Estimated by a model fitted to DFT

compound; functional; remark; result
cubic ZrN(100)/orthorhombic HfSi(110) junction; surrogate r2SCAN+rVV10; -; interface separation energy 1.93 J m⁻²
B2 HoHg(111)/fcc Cu(110) junction; surrogate r2SCAN+rVV10; -; interface separation energy 2.81 J m⁻²
tetragonal AgTcO4(101)/emplectite BiCuS2(001) junction; surrogate r2SCAN+rVV10; -; interface separation energy 0.55 J m⁻²
tetragonal Pt2Si(112)/trigonal Ta2C(01-11) junction; surrogate r2SCAN+rVV10; -; interface separation energy 3.37 J m⁻²
orthorhombic Ta5B6(010)/orthorhombic Ag3Sn(100) junction; surrogate r2SCAN+rVV10; -; interface separation energy 2.72 J m⁻²
hexagonal Ru7B3(0001)/cubic TiRu(111) junction; surrogate r2SCAN+rVV10; -; interface separation energy 5.06 J m⁻²
TiSi2(001) (Fddd)/hexagonal La(0001) junction; surrogate r2SCAN+rVV10; -; interface separation energy 2.68 J m⁻²
monoclinic Y2SiO5(20-1)/trigonal ZrS2(0001) junction; surrogate r2SCAN+rVV10; -; interface separation energy 0.69 J m⁻²
β-Co(110)/orthorhombic Fe3Al2Si4(010) junction; surrogate r2SCAN+rVV10; -; interface separation energy 4.37 J m⁻²
Pm-3m TiIr3(100) on P42/mnm IrO2(110); surrogate r2SCAN+rVV10; -; interface separation energy 4.2 J m⁻²
Y(0001) on TiAl-ended Ti3AlN(001) (antiperovskite structure); surrogate r2SCAN+rVV10; this method has passed no lab check, and failed one on pairs that react; work of interfacial separation per unit area 2.49 J m⁻²
P63/mmc AuSn(10-11) on Pnma SrCaSi(001); surrogate r2SCAN+rVV10; this method failed a lab check: work of separation; interface separation energy 1.8 J m⁻²
trigonal MgBe2N2(0001)/β-ZrMo2O8(20-1) junction; surrogate r2SCAN+rVV10; -; interface separation energy 0.76 J m⁻²
tetragonal FePt(100)/orthorhombic LaOS(201) junction; surrogate r2SCAN+rVV10; this method failed a lab check: work of separation; interface separation energy 1.73 J m⁻²
trigonal Ti2O(0001)/cubic BaF2(111) junction; surrogate r2SCAN+rVV10; this method failed a lab check: work of separation; interface separation energy 1.1 J m⁻²
β-Co(110)/tetragonal Ta2Ni(110) junction; surrogate r2SCAN+rVV10; -; interface separation energy 5.24 J m⁻²